{"compound": "monoclinic AuPO4 (gold(III) phosphate)", "space_group": "No. 15", "system": "at 300 K", "method": "ML-r2SCAN meta-GGA", "frequency below which heat is carried (50%) [cm-1]": 46}
{"compound": "K6Li10Ga6Ni2O19", "space_group": "P1", "system": "at 300 K", "method": "ML-r2SCAN meta-GGA", "frequency below which heat is carried (50%) [cm-1]": 49}
{"compound": "ZnCr2V2S8", "space_group": "Imm2", "system": "at 300 K", "method": "ML-r2SCAN meta-GGA", "frequency below which heat is carried (50%) [cm-1]": 45}
{"compound": "Ga6Cu2SbTe4As5", "space_group": "P21", "system": "at 300 K", "method": "ML-r2SCAN meta-GGA", "frequency below which heat is carried (50%) [cm-1]": 35}
{"compound": "PbZnOF2", "space_group": "P21/c", "system": "at 300 K", "method": "ML-r2SCAN meta-GGA", "frequency below which heat is carried (50%) [cm-1]": 33}
{"compound": "KAcGePtO6", "space_group": "P21/c", "system": "at 300 K", "method": "ML-r2SCAN meta-GGA", "frequency below which heat is carried (50%) [cm-1]": 46}
{"compound": "InCaTe3", "space_group": "P-31m", "system": "at 300 K", "method": "ML-r2SCAN+rVV10", "frequency below which heat is carried (50%) [cm-1]": 26}
{"compound": "tetragonal MgGeN2 (magnesium germanium nitride)", "space_group": "No. 122", "system": "at 300 K", "method": "ML-r2SCAN meta-GGA", "frequency below which heat is carried (50%) [cm-1]": 102}
{"compound": "monoclinic Gd11Tm5O24", "space_group": "No. 5", "system": "at 300 K", "method": "ML-r2SCAN meta-GGA", "frequency below which heat is carried (50%) [cm-1]": 47}
{"compound": "monoclinic La2Si2ON4", "space_group": "No. 4", "system": "at 300 K", "method": "ML-r2SCAN meta-GGA", "frequency below which heat is carried (50%) [cm-1]": 51}
{"compound": "monoclinic ScPtSI3Br", "space_group": "No. 14", "system": "at 300 K", "method": "ML-r2SCAN+rVV10", "frequency below which heat is carried (50%) [cm-1]": 30}
{"compound": "Sr2HgHfS5", "space_group": "Cmc21", "system": "at 300 K", "method": "ML-r2SCAN meta-GGA", "frequency below which heat is carried (50%) [cm-1]": 37}
{"compound": "monoclinic KRb2NaMn2Co2Se6", "space_group": "No. 3", "system": "at 300 K", "method": "ML-r2SCAN meta-GGA", "frequency below which heat is carried (50%) [cm-1]": 30}
{"compound": "monoclinic SrMnF4", "space_group": "No. 15", "system": "at 300 K", "method": "ML-r2SCAN+U", "frequency below which heat is carried (50%) [cm-1]": 53}
{"compound": "NiAl2S4", "space_group": "Imma", "system": "at 300 K", "method": "ML-r2SCAN meta-GGA", "frequency below which heat is carried (50%) [cm-1]": 65}
{"compound": "triclinic MgGa2Te3S", "space_group": "No. 2", "system": "at 300 K", "method": "ML-r2SCAN+rVV10", "frequency below which heat is carried (50%) [cm-1]": 33}
{"compound": "orthorhombic AgVMoS4", "space_group": "No. 63", "system": "at 300 K", "method": "ML-r2SCAN+rVV10", "frequency below which heat is carried (50%) [cm-1]": 83}
{"compound": "cubic Ba2TbRuO6", "space_group": "No. 225", "system": "at 300 K", "method": "ML-r2SCAN meta-GGA", "frequency below which heat is carried (50%) [cm-1]": 85}
{"compound": "Cu2InAlTe2S2", "space_group": "P-1", "system": "at 300 K", "method": "ML-r2SCAN meta-GGA", "frequency below which heat is carried (50%) [cm-1]": 30}
{"compound": "monoclinic Ca2MnMoO6", "space_group": "No. 14", "system": "at 300 K", "method": "ML-r2SCAN+U", "frequency below which heat is carried (50%) [cm-1]": 71}
{"compound": "monoclinic Cs2PdF4", "space_group": "No. 12", "system": "at 300 K", "method": "ML-r2SCAN meta-GGA", "frequency below which heat is carried (50%) [cm-1]": 28}
{"compound": "triclinic Ni2AuTeO6", "space_group": "No. 1", "system": "at 300 K", "method": "ML-r2SCAN+U", "frequency below which heat is carried (50%) [cm-1]": 53}
{"compound": "trigonal Mg9Cd2HgSe12", "space_group": "No. 143", "system": "at 300 K", "method": "ML-r2SCAN meta-GGA", "frequency below which heat is carried (50%) [cm-1]": 34}
{"compound": "trigonal Mg10(AsO4)6Se", "space_group": "No. 147", "system": "at 300 K", "method": "ML-r2SCAN meta-GGA", "frequency below which heat is carried (50%) [cm-1]": 62}
{"compound": "orthorhombic Zr2Al3Ag3PtS12", "space_group": "No. 74", "system": "at 300 K", "method": "ML-r2SCAN+rVV10", "frequency below which heat is carried (50%) [cm-1]": 33}
{"compound": "CsH2SI", "space_group": "Pmma", "system": "at 300 K", "method": "ML-r2SCAN+rVV10", "frequency below which heat is carried (50%) [cm-1]": 29}
{"compound": "CeO2", "space_group": "Pnma", "system": "at 300 K", "method": "ML-r2SCAN meta-GGA", "frequency below which heat is carried (50%) [cm-1]": 74}
{"compound": "monoclinic MnHPO3·H2O", "space_group": "No. 9", "system": "at 300 K", "method": "ML-r2SCAN+U", "frequency below which heat is carried (50%) [cm-1]": 50}
{"compound": "rhombohedral SrMgIn4O8", "space_group": "No. 160", "system": "at 300 K", "method": "ML-r2SCAN meta-GGA", "frequency below which heat is carried (50%) [cm-1]": 50}
{"compound": "monoclinic In7AlAs8", "space_group": "No. 5", "system": "at 300 K", "method": "ML-r2SCAN meta-GGA", "frequency below which heat is carried (50%) [cm-1]": 31}
{"compound": "rhombohedral PbMn2(PO4)2", "space_group": "No. 166", "system": "at 300 K", "method": "ML-r2SCAN meta-GGA", "frequency below which heat is carried (50%) [cm-1]": 88}
{"compound": "Ba5Ca5Bi4Br4O18", "space_group": "P63/mmc", "system": "at 300 K", "method": "ML-r2SCAN meta-GGA", "frequency below which heat is carried (50%) [cm-1]": 40}